Calculated results with some random noise added

approximate HSE06 predicts that the nearest-neighbour configuration of La occupying one Zr site and Y on the Zr sublattice in monoclinic ZrO2 has a charge-neutral pair binding energy of 0.72 eV.